Surrogate-model predictions

crystal, space group, case, functional, remark, result
4H-SiC, P63mc, Ge on C's site next to Ru on Si's site, surrogate HSE06, shallow levels aren't counted, position of the 0/-1 level above the VBM 2.33 eV
HfSiO4, I41/amd, "W migration by the interstitial mechanism, zircon-type, charge +1", surrogate HSE06, -, migration barrier 1.24 eV
polar orthorhombic HfO2, -, Sr substituting for Hf and an interstitial Be atom on neighbouring sites, surrogate HSE06, -, complex binding energy for total charge -2 0.42 eV
Ge, Fd-3m, "I on Ge moving with a neighbouring V_Ge in charge state +2, diamond-cubic", ML-predicted r2SCAN, -, energy barrier for diffusion (excluding formation) 1.51 eV
monoclinic ZrO2, -, Nb_Zr-Cl_i pair, ML-estimated HSE06, shallow levels aren't counted, transition level above valence band (+2/+1) 2.17 eV
"crystalline InGaZnO4, with Ga and Zn ordered in rows", -, Al on the In sublattice adjacent to the As_Zn substitutional defect, ML-HSE06, -, defect-pair binding energy for Al_In(0) + As_Zn(+1) → Al_In–As_Zn(+1) 0.07 eV
zinc-blende GaP, F-43m, F_P substitutional defect and one F atom in place of a host P atom on neighbouring sites, ML-estimated HSE06, -, fixed-charge binding energy (q = -1) 1.21 eV
zinc-blende SiGe, -, "nitrogen substituting for silicon next to an oxygen interstitial, an ordered alloy", ML-HSE06, shallow levels aren't counted, thermodynamic +1/0 level above the valence band 0.35 eV
cubic Y2O3, -, substitutional indium on the yttrium sublattice next to a manganese atom at an interstitial site, surrogate HSE06, -, binding energy (positive if they attract) (In_Y(0) + Mn_i(+1) → In_Y–Mn_i(+1)) 0.42 eV
α-Al2O3, R-3c, Sb at a site normally held by Al paired with the Zr_Al substitutional defect at nearest-neighbour distance, estimated HSE06, -, equilibrium binding energy at the valence band's top -0.73 eV
hexagonal La2O3, P-3m1, W on La's site next to interstitial Li, surrogate HSE06, shallow levels aren't counted, transition level above valence band (-3/-4) 5.21 eV
"Hf0.5Zr0.5O2 in hafnia's polar orthorhombic form, with Hf and Zr in alternate (001) planes", -, Y on Zr's site next to interstitial F, surrogate HSE06, shallow levels aren't counted, ε(+1/0) referenced to the valence band edge 0.67 eV
BN, F-43m, complex of aluminum replacing a boron atom and an oxygen atom occupying a nitrogen site, ML-predicted HSE06, -, "binding energy, neutral complex from neutral partners 0.92 eV"
β-Ga2O3, -, Ag_Ga substitutional defect directly beside Ti substituting for Ga, ML-HSE06, shallow levels aren't counted, transition level above valence band (0/-1) 1.53 eV
bixbyite In2O3, Ia-3, nearest-neighbour pair of Be on the In sublattice and substitutional Cl on the O site, ML-predicted HSE06, shallow levels aren't counted, ε(+1/0) above the valence band maximum 0.66 eV
alpha-quartz SiO2, -, "Zn substituting for Si paired with an extra, interstitial H atom", ML-predicted HSE06, shallow levels aren't counted, transition level below conduction band (-1/-3) 0.28 eV
quartz-type GeO2, -, Ca in place of one Ge atom next to Cl in place of one O atom, ML-predicted HSE06, -, binding energy with the Fermi level at the host's own trapped hole's level 0.42 eV
ZrSiO4, I41/amd, fluorine substituting for oxygen next to titanium on the silicon site, ML-predicted HSE06, -, binding energy for F_O(+1) + Ti_Si(0) → F_O–Ti_Si(+1) 0.34 eV
β-Si3N4, -, C on Si's site next to Fe on Si's site, surrogate HSE06, shallow levels aren't counted, thermodynamic charge transition level (+1/0) from the valence band 0.47 eV
wurtzite AlN, -, 1NN complex of the O_N substitutional defect with substitutional O on the N site, ML-predicted HSE06, -, complex binding energy for total charge 0 1.17 eV
CaF2, Fm-3m, complex of a Na_Ca substitution and Sr in place of one Ca atom, surrogate HSE06, -, binding energy (positive if they attract) (Na_Ca(0) + Sr_Ca(0) → Na_Ca–Sr_Ca(0)) 0.33 eV
C, Fd-3m, first-neighbour pair formed by a single N atom replacing C and an interstitial F atom, estimated HSE06, -, energy gain upon N_C(0) + F_i(-1) → N_C–F_i(-1) 1.06 eV
Si2N2O, -, "+2 state of mobile interstitial Pd, orthorhombic", ML-HSE06, -, long-range migration barrier 0.67 eV
rhombohedral LaAlO3, -, first-neighbour pair formed by an interstitial Cr atom and interstitial Li, surrogate HSE06, -, fixed-charge binding energy for Cr_i(-1) + Li_i(+1) → Cr_i–Li_i(0) 0.48 eV